Estimates, from a fitted model

# ML-estimated band gap [eV]; ML-estimated atomic volume [Å^3]; ML-estimated bulk modulus K [GPa]; ML-estimated ΔH_f [eV/at.]; ML-estimated static dielectric constant
Zr<sub>2</sub>OP<sub>2</sub> 0.79 17.2 130 -2.0 25
Lu<sub>0.47</sub>Nd<sub>0.53</sub>VO<sub>4</sub> 3.57 13.7 130 -3.1 11
K6AlSb3 1.02 37 18 -0.57 11
cubic Cs<sub>2</sub>Na<sub>0.95</sub>K<sub>0.05</sub>ScCl<sub>6</sub> (Fm-3m) 5.64 29 22 -2.4 7.4
Al0.82Ga0.18N 5.37 10.6 200 -1.5 9
GeS<sub>0.79</sub>Se<sub>1.21</sub> 2.53 27 17 -0.38 8.0
EuIn<sub>2</sub>Si<sub>4</sub>Ir<sub>4</sub> 0.31 17.6 160 -0.72 29
Ca<sub>0.95</sub>Cd<sub>0.05</sub>Cl<sub>2</sub> 7.21 27 26 -2.7 6.5
CsBiTe2 0.54 40 26 -0.63 33
Na<sub>3</sub>Nb<sub>3</sub>B<sub>2</sub>O<sub>12</sub> 3.76 11.9 120 -2.7 33
Nb<sub>2</sub>Ba<sub>4</sub>O<sub>9</sub> 4.50 17.9 72 -3.2 16
CuTa<sub>3</sub>Bi<sub>4</sub>Te<sub>12</sub> 0.17 30 33 -0.30 52
orthorhombic K<sub>3</sub>PrB<sub>2</sub>O<sub>6</sub> (Pnnm) 5.08 15.2 56 -2.7 9
PbBiSe2Br 1.02 29 34 -0.54 59
KTb2CuSe4 1.62 26 49 -1.7 13
Nb<sub>3</sub>Ca<sub>2</sub>NaO<sub>10</sub> 3.66 12.8 110 -3.0 41
Ag<sub>3</sub>Ge<sub>0.08</sub>CS<sub>0.92</sub>N<sub>3</sub>O<sub>6</sub> 3.65 13.9 26 -0.46 6.7
Fe<sub>11</sub>Si<sub>19</sub> 0.68 12.3 180 -0.34 38
PAu6S5Br 1.85 22 36 -0.12 11
Ga5.187Co0.0489Cu1.1731O7.591 2.72 10.8 180 -2.0 11
Ba<sub>3</sub>MgNb<sub>1.4</sub>Ta<sub>0.6</sub>O<sub>9</sub> 3.74 13.6 140 -3.3 29
Ge0.84Sn0.16Bi2Te4 0.21 31 35 -0.23 410
Ag<sub>2</sub>SnCdS<sub>4</sub> 1.82 24 51 -0.43 9
Rb<sub>1.7</sub>Cs<sub>0.3</sub>ZrCl<sub>4</sub>Br<sub>2</sub> 3.79 32 13 -2.1 8